# Properties predicted by machine learning for materials that may not exist (not first-principles results)

1. NbZr2 [P4/mmm]: ML-DFT-r2SCAN (remark: probably metallic, and in good metals electrons carry most of the heat) minimum lattice thermal conductivity 0.599 W/m-K
2. CrNb21O17 [P4/nmm]: ML-DFT-r2SCAN (remark: probably metallic, and in good metals electrons carry most of the heat) minimum lattice thermal conductivity 1.56 W/m-K
3. orthorhombic intermetallic Sc₄MgPt₃ [Pmmm, #47]: ML-DFT-r2SCAN (remark: probably metallic, and in good metals electrons carry most of the heat) minimum lattice thermal conductivity 0.691 W/m-K
4. Ag5YSe4 [C2/m]: ML-DFT-r2SCAN minimum lattice thermal conductivity 0.422 W/m-K
5. FePbO3 [P63mc]: ML-DFT-r2SCAN (remark: probably metallic, and in good metals electrons carry most of the heat) minimum lattice thermal conductivity 0.95 W/m-K
6. Ca3Au4In2Ga2 [P-3m1]: ML-DFT-r2SCAN (remark: probably metallic, and in good metals electrons carry most of the heat) minimum lattice thermal conductivity 0.453 W/m-K
7. cubic cobalt cesium germanide (CoCsGe) [F4̄3m, #216]: ML-DFT-r2SCAN minimum lattice thermal conductivity 0.328 W/m-K
8. triclinic thulium chromium carbide (Tm₄Cr₃C₄) [P1̄, #2]: ML-DFT-r2SCAN (remark: probably metallic, and in good metals electrons carry most of the heat) minimum lattice thermal conductivity 0.92 W/m-K